Sr<sub>2</sub>Ca<sub>5</sub>Si<sub>8</sub>Ni<sub>6</sub>C(2 1 0) surface [Pm-3m, No. 221]; ML-r²SCAN; surface energy 1.14 J/m2
Co<sub>3</sub>Sc<sub>2</sub>C(1 1 0) surface [Pbcm, No. 57]; ML-r²SCAN; surface energy 2.12 J/m2
Cu<sub>2</sub>Fe<sub>8</sub>Al<sub>29</sub>Pr(11-21) surface [P6/mmm, No. 191]; ML-r²SCAN; surface energy 1.55 J/m2
GeAs2Se4 [R-3m], (11-26) surface; ML-r2SCAN+rVV10; surface energy 0.32 J/m2
Mo<sub>7</sub>Hf(2 1 1) surface [Pnma, No. 62]; ML-r²SCAN; surface energy 3.08 J/m2
AuAl<sub>2</sub>NdTe<sub>4</sub>(0001) surface [R3m, No. 160]; ML-r2SCAN+rVV10; surface energy 0.25 J/m2
Au<sub>5</sub>Ir(2 1 1) surface [I4/mcm, No. 140]; ML-r²SCAN; surface energy 1.12 J/m2
MgAg<sub>2</sub>SiS<sub>4</sub>(1 1 0) surface [Pc, No. 7]; ML-r²SCAN; surface energy 0.37 J/m2
LiSrN [Pnma], (102) surface; ML-r²SCAN; surface energy 0.72 J/m2
IrPt(0001) surface [R-3m, No. 166]; ML-r²SCAN; surface energy 1.81 J/m2
CdSr<sub>3</sub>O(2 1 1) surface [P4/mmm, No. 123]; ML-r²SCAN; surface energy 0.55 J/m2
Be3Fe3Si2B4 [Pn-3m], (211) surface; ML-r²SCAN; surface energy 1.47 J/m2
In<sub>2</sub>Tl<sub>2</sub>PtPd<sub>3</sub>Ba<sub>2</sub>(1 0 0) surface [P-4m2, No. 115]; ML-r²SCAN; surface energy 0.71 J/m2
BiY [R3m], (0001) surface; ML-DFT-LDA; surface energy 1.18 J/m2
AlHfMn<sub>2</sub>(2 1 0) surface [Fm-3m, No. 225]; ML-r²SCAN; surface energy 1.86 J/m2
Bi<sub>3</sub>SrCa<sub>6</sub>RbSe<sub>3</sub>(01-12) surface [R3, No. 146]; ML-r2SCAN+rVV10; surface energy 0.61 J/m2
ordered GaSb<sub>0.5</sub>P<sub>0.5</sub>(1 1 0) surface [I-42d, No. 122]; ML-r2SCAN+rVV10; surface energy 0.83 J/m2
U3CrSb5 [P63/mcm], (0001) surface; ML-r²SCAN; surface energy 0.81 J/m2
ordered Ho<sub>5</sub>Te<sub>0.75</sub>Se<sub>2.25</sub>(10-11) surface [P6<sub>3</sub>/mcm, No. 193]; ML-r²SCAN; surface energy 0.95 J/m2
TlCd2SiSbAs6 [P21/c], (010) surface; ML-r²SCAN; surface energy 0.36 J/m2
NiTiHf(1 0 2) surface [P4/nmm, No. 129]; ML-r²SCAN; surface energy 2.11 J/m2
Ba2MgAu3Sb4 [P-4m2], (001) surface; ML-r2SCAN+rVV10; surface energy 0.77 J/m2
SnTiO<sub>3</sub>(1 1 0) surface [P4mm, No. 99]; ML-r2SCAN+U+rVV10; surface energy 0.98 J/m2
Sc2Ir3Al9 [Cmcm], (010) surface; ML-r²SCAN; surface energy 1.79 J/m2